Surrogate-model predictions for possibly hypothetical materials (not calculations):

Formula	Method	Unrelaxed work of separation [J/m²]
1L HfSe2 in contact with Ta(111)	ML-r²SCAN+rVV10	1.89